Surrogate-model predictions

Compound, Case, Functional, Remark, Charge-state transition level (3-/4-) referenced to the VBM [eV]
baddeleyite-type HfO2, Hf-site C complexed with Hf-site Ta, estimated HSE06 hybrid DFT, shallow levels aren't counted, 5.14